Surrogate-model predictions

| crystal | functional | work of separation [J/m²] |
|---|---|---|
| film of Pmc2_1 AlInN2(110) [wurtzite (10-10)] on P4_2/mnm NiF2(101) | ML-r2SCAN+rVV10 | 1.04 |